Estimated by a model fitted to DFT

Formula; Functional; Remark; Ideal work of separation [J/m²]
P63/mmc C(0001) on I4/mmm WSi2(101); estimated r2SCAN+rVV10; -; 0.38
monoclinic HfTe3 (001)/orthorhombic GeSe (100); estimated r2SCAN+rVV10; this method failed a lab check: work of separation; 0.37
tetragonal Cu2CdGeSe4 (001)/cubic KMgF3 (100); estimated r2SCAN+rVV10; -; 0.38
P-3m1 MgI2(01-11) on I-42m Cu2CdGeSe4(001); estimated r2SCAN+rVV10; -; 0.27
bcc Mo (100)/trigonal Te (10-10); estimated r2SCAN+rVV10; this method failed a lab check: work of separation; 3.3
antifluorite Ir2P (110)/fcc Ag (110); estimated r2SCAN+rVV10; -; 2.72
rock-salt HoS (100)/orthorhombic HfTe5 (010); estimated r2SCAN+rVV10; -; 0.71
monoclinic TaON (100)/orthorhombic CaTiO3 (100); estimated r2SCAN+rVV10; -; 1.37
Im-3m V(100) on Pm-3m ScPt3(110); estimated r2SCAN+rVV10; -; 5.36
hexagonal Re (0001)/anti-Ruddlesden–Popper Ca4Bi2O (001); estimated r2SCAN+rVV10; this method failed a lab check: work of separation; 1.63
tetragonal CuGaSe2 (103)/tetragonal LuPO4 (110); estimated r2SCAN+rVV10; -; 0.36
antiperovskite Na3OCl (100)/tetragonal CdSnAs2 (100); estimated r2SCAN+rVV10; -; 0.58
hexagonal NbSe2 (0001)/L12 HfIr3 (111); estimated r2SCAN+rVV10; -; 2.03
hexagonal MoN (10-11)/tetragonal FeNi (101); estimated r2SCAN+rVV10; -; 3.63
cubic La (100)/fcc Al (110); estimated r2SCAN+rVV10; -; 2.45
P63/mmc AlTi4N3(0001) on P-3m1 Ta2C(10-10); estimated r2SCAN+rVV10; -; 7.46
hcp Tl (10-11)/tetragonal ZrO2 (101); estimated r2SCAN+rVV10; this method failed a lab check: work of separation; 0.47
hexagonal Hf2S (0001)/hexagonal CuS (0001); estimated r2SCAN+rVV10; -; 4.64
β-Mg2V2O7 (010)/rhombohedral LaAlO3 (10-14); estimated r2SCAN+rVV10; -; 1.37
Pnma NiGe(001) on Cmcm Pd3Te2(010); estimated r2SCAN+rVV10; -; 2.01
hexagonal AlN (10-10)/cubic RbI (100); estimated r2SCAN+rVV10; -; 0.72
δ-NbN (100)/tetragonal Ca4As2O (001); estimated r2SCAN+rVV10; this method failed a lab check: work of separation; 1.09
orthorhombic Ta5B6 (010)/tetragonal Fe2B (001); estimated r2SCAN+rVV10; -; 7.11
cubic PdCu3 (110)/C15 YRh2 (100); estimated r2SCAN+rVV10; -; 3.32